Machine-learning estimates, not calculations

{"formula": "monoclinic ZrO2", "sg": "P21/c", "case": "Cd on Zr's site next to interstitial C", "xc": "ML-predicted HSE06", "binding energy (> 0 is attractive) for Cd_Zr′′ + C_i•••• → (Cd_Zr–C_i)•• [eV]": 2.76}